Surrogate-model predictions

ML-estimated DFT-HSE06 predicts that a Mo dopant on a Hf site adjacent to an In dopant on a Hf site in hafnium oxide (HfO2) (Pca21) (remark: shallow levels aren't counted) has a (1+/0) thermodynamic transition level above the valence band edge of 2.92 eV.

ML-DFT-HSE06 predicts that Ga on Si's site next to Ni on C's site in 4H-SiC (P63mc) has an E_bind (positive if bound) for Ga(Si) (q = -1) + Ni(C) (q = +2) -> (Ga(Si)-Ni(C)) (q = +1) of 1.69 eV.